Estimates, from a fitted model

ML-estimated Young modulus (Au0.78Ru0.22): 108 GPa